Estimates for ideal, clean interfaces

At the ML-estimated r2SCAN+rVV10 level, a film of PdHg (101) on LiCl (100) (remark: this method failed a lab check: work of separation) shows an interfacial work of separation of 0.37 J m-2. At the ML-estimated r2SCAN+rVV10 level, Fm-3m Ba2MgWO6(110) on Pnma LaGaO3(001) shows an interfacial work of separation of 1.12 J m-2. According to ML-estimated r2SCAN+rVV10, a film of Mg2Sn (111) on hexagonal CdS (0001)A has an interfacial work of separation of 1.02 J m-2. According to ML-estimated r2SCAN+rVV10, Sr(111) on Nb-ended Nb2AlC(0001) (211 MAX structure) (remark: this method has passed no lab check, and failed one on pairs that react) has an interfacial work of separation of 2.08 J m-2. According to ML-estimated r2SCAN+rVV10, Pm-3m YbPd(111) on P63/mmc LiNbO2(0001) (remark: this method failed a lab check: work of separation) has an interfacial work of separation of 1.17 J m-2. According to ML-estimated r2SCAN+rVV10, a film of HoTl (111) on PdCoO2 (0001) has an interfacial work of separation of 4.63 J m-2. At the ML-estimated r2SCAN+rVV10 level, a film of TaS2 (0001) on PtCoO2 (0001) shows an interfacial work of separation of 3.32 J m-2. According to ML-estimated r2SCAN+rVV10, TiN (001) on top of NiGe (011) (MnP structure) (remark: this method has passed no lab check, and failed one on pairs that react) has an interfacial work of separation of 1.47 J m-2. According to ML-estimated r2SCAN+rVV10, a film of La10Si8O3 (10-10) on PrPt2 (111) has an interfacial work of separation of 2.61 J m-2. According to ML-estimated r2SCAN+rVV10, a film of CoAl (110) on CoGe (100) has an interfacial work of separation of 3.01 J m-2. According to ML-estimated r2SCAN+rVV10, a film of Ti2AlC (0001) on Sr2Ru3O10 (10-1) has an interfacial work of separation of 6.68 J m-2. According to ML-estimated r2SCAN+rVV10, a film of Ru7B3 (10-10) on CoPt (001) has an interfacial work of separation of 4.47 J m-2. At the ML-estimated r2SCAN+rVV10 level, a film of Ti (10-10) on NiCl2 (0001) (remark: this method failed a lab check: work of separation) shows an interfacial work of separation of 0.53 J m-2. According to ML-estimated r2SCAN+rVV10, a film of RuSe2 (100) on Xe (110) has an interfacial work of separation of 0.23 J m-2. According to ML-estimated r2SCAN+rVV10, a film of NbPd3 (112) on MgB7 (011) (remark: this method failed a lab check: work of separation) has an interfacial work of separation of 3.58 J m-2. According to ML-estimated r2SCAN+rVV10, La (001) on top of Ru-terminated RuSi (111) (caesium chloride structure) (remark: this method has passed no lab check, and failed one on pairs that react) has an interfacial work of separation of 3.75 J m-2.